Surrogate-model predictions

[ML-estimated r²SCAN+rVV10] TiSi₂(111) [Fddd] grown on orthorhombic InBr(010) (remark: this method failed a lab check: work of separation): work of separation = 0.54 J/m²
[ML-estimated r²SCAN+rVV10] I4/mmm Ba3In2O6(001) on P63/mmc CaIn2P2(10-10): work of separation = 0.86 J/m²
[ML-estimated r²SCAN+rVV10] tetragonal SrNb₄O₆(001) grown on hexagonal Cr₂AlC(10-10): work of separation = 1.02 J/m²
[ML-estimated r²SCAN+rVV10] Be(0001) on a TeO₂(101) substrate (remark: this method failed a lab check: a work of adhesion's change between two substrates): work of separation = 0.96 J/m²
[ML-estimated r²SCAN+rVV10] D03 LaMg₃(100) grown on cubic ZrB₁₂(100): work of separation = 3.22 J/m²
[ML-estimated r²SCAN+rVV10] Hf(0001) on Ti-ended Ti3AlC2(0001) (312 MAX structure) (remark: this method has passed no lab check, and failed one on pairs that react): work of separation = 4.07 J/m²
[ML-estimated r²SCAN+rVV10] CrB-type NiB(010) grown on β-Mo₂N(101): work of separation = 3.91 J/m²
[ML-estimated r²SCAN+rVV10] β-WP₂(010) grown on β-Ta₂N(10-10): work of separation = 2.99 J/m²
[ML-estimated r²SCAN+rVV10] R-3c AlF3(0001) on R-3c NaNO3(0001): work of separation = 0.74 J/m²
[ML-estimated r²SCAN+rVV10] Ga(010) on W2C(101) (ζ-Fe2N structure) (remark: this method has passed no lab check, and failed one on pairs that react): work of separation = 3.07 J/m²
[ML-estimated r²SCAN+rVV10] Fm-3m ZrN(100) on Pnma BeAl2O4(010) (remark: this method failed a lab check: work of separation): work of separation = 1.58 J/m²
[ML-estimated r²SCAN+rVV10] tetragonal Ta₅Ge₃(101) grown on hexagonal ZnO(11-20) (remark: this method failed a lab check: work of separation): work of separation = 2.47 J/m²
[ML-estimated r²SCAN+rVV10] fcc Au(110) grown on cubic La(100): work of separation = 3.49 J/m²
[ML-estimated r²SCAN+rVV10] cubic Nb₃Ge(111) grown on rhombohedral RbLaS₂(0001) (remark: this method failed a lab check: work of separation): work of separation = 0.29 J/m²
[ML-estimated r²SCAN+rVV10] I4/mmm NbGa3(001) on Pm-3m NbO(100): work of separation = 3.5 J/m²
[ML-estimated r²SCAN+rVV10] Fm-3m NaBr(100) on Amm2 BaTiO3(100): work of separation = 1.06 J/m²
[ML-estimated r²SCAN+rVV10] cubic Mo₃Ga(100) grown on 413 MAX phase AlTi₄N₃(0001): work of separation = 5.03 J/m²
[ML-estimated r²SCAN+rVV10] cubic Ir(111) grown on orthorhombic Fe₃Al₂Si₄(021): work of separation = 4.99 J/m²
[ML-estimated r²SCAN+rVV10] orthorhombic Ti₉Se₂(010) grown on tetragonal HfO₂(001) (remark: this method failed a lab check: work of separation): work of separation = 1.76 J/m²
[ML-estimated r²SCAN+rVV10] Pnnm Pd2B(101) on Pmc21 ScAlN2(100) [wurtzite (11-20)] (remark: this method failed a lab check: work of separation): work of separation = 2.05 J/m²
[ML-estimated r²SCAN+rVV10] tetragonal Sn(100) grown on hexagonal Zr(0001): work of separation = 3.19 J/m²
[ML-estimated r²SCAN+rVV10] FeB-type ZrGe(110) grown on cubic Ba₃SnO(100): work of separation = 1.64 J/m²
[ML-estimated r²SCAN+rVV10] cubic AuZn(100) grown on fcc Rh(111): work of separation = 3.7 J/m²
[ML-estimated r²SCAN+rVV10] cubic TaC(100) grown on trigonal CaMg₂Sb₂(10-11) (remark: this method failed a lab check: work of separation): work of separation = 0.81 J/m²
[ML-estimated r²SCAN+rVV10] cubic GaP(110) grown on hexagonal PbI₂(0001): work of separation = 0.19 J/m²
[ML-estimated r²SCAN+rVV10] Fm-3m DyH2(111) on R-3m GeSb2Te4(0001) (remark: this method failed a lab check: work of separation): work of separation = 0.99 J/m²
[ML-estimated r²SCAN+rVV10] Ca(111) on a Nb-terminated Nb₂AlC(0001) substrate (remark: this method has passed no lab check, and failed one on pairs that react): work of separation = 2.31 J/m²
[ML-estimated r²SCAN+rVV10] cubic SrTl(110) grown on tetragonal BaAu₂O₄(110) (remark: this method failed a lab check: work of separation): work of separation = 2.93 J/m²
[ML-estimated r²SCAN+rVV10] Ba(110) on a corundum-structured In₂O₃(0001) substrate (remark: this method failed a lab check: a work of adhesion's change between two substrates): work of separation = 2.46 J/m²
[ML-estimated r²SCAN+rVV10] orthorhombic Pt₂Ge₃(100) grown on cubic HfRu(110): work of separation = 3.55 J/m²
[ML-estimated r²SCAN+rVV10] Cmcm BaPd(010) on R-3m Ba2NF(10-14) (remark: this method failed a lab check: work of separation): work of separation = 0.45 J/m²
[ML-estimated r²SCAN+rVV10] Pm-3n W(110) on R-3m RbSmO2(10-14) (remark: this method failed a lab check: work of separation): work of separation = 1.55 J/m²